Output of a DFT surrogate for materials that may not exist (not first-principles results)

formula, space group, functional, Debye characteristic temperature [K]
Ta5Ru4Rh, "P4/mmm, no. 123", ML-r2SCAN, 314
Zn3Al4Ga2O12, "C2/m, no. 12", ML-r²SCAN+U, 673
FeNi2Ge3, "Pnma, no. 62", ML-r2SCAN, 410
BeMnIrO6, "R32, no. 155", ML-r²SCAN+U, 638
Nb6PtCl, Pm-3, ML-r2SCAN, 361
Ba6Ir, "R-3m, no. 166", ML-r2SCAN, 104
Sc4Rh2InGa, "R-3m, no. 166", ML-r2SCAN, 303
Sc2MgSnO6, "P2_1/c, no. 14", ML-r2SCAN, 614
ZnF2, Pa-3, ML-r2SCAN, 445
CeCuO2, "P2_1/c, no. 14", ML-r2SCAN, 326
Y3Sc16Zn21Ag7, "Fmmm, no. 69", ML-r2SCAN, 337
Sr3Fe2HfO9, "P-3m1, no. 164", ML-r²SCAN+U, 562
BaLa4Ga4Cu3, "P-42m, no. 111", ML-r2SCAN, 194
Ba2CaBi2, "Cm, no. 8", ML-r²SCAN+rVV10, 141
Sb2Si3S6, "I-43m, no. 217", ML-r²SCAN+rVV10, 229
Ni3Cu, "Pm-3n, no. 223", ML-r2SCAN, 462
La8ScFeSi16, "Cc, no. 9", ML-r2SCAN, 379
Ga5Co13Mo3Pt, I-43m, ML-r2SCAN, 420
ZrV4B2, "Pcca, no. 54", ML-r2SCAN, 593
Li2Dy3In12Sn, "Cm, no. 8", ML-r2SCAN, 199
Mn2Ru3Al, "Cmmm, no. 65", ML-r2SCAN, 506
Sr2PtIn2, "C2/m, no. 12", ML-r2SCAN, 171
Mg2Ni2Ga3, C2/m, ML-r2SCAN, 401
Y3Pt2AgIn3, P-62m, ML-r2SCAN, 258
FrCrTe2, P-3m1, ML-r²SCAN+rVV10, 185
Ag3HfF8, Pm-3m, ML-r2SCAN, 176
Zr6V10Zn3Ga6Ni12Sb3, P-3m1, ML-r2SCAN, 422
Y9Au5Pt4, "P4/mmm, no. 123", ML-r2SCAN, 214
Zr6Si2P, "P-62m, no. 189", ML-r2SCAN, 446
Mg3Fe3SbTe, "P2_1/m, no. 11", ML-r2SCAN, 304
TeGeO4, "P1, no. 1", ML-r2SCAN, 308
NiTc3O8, "R-3m, no. 166", ML-r²SCAN+U, 417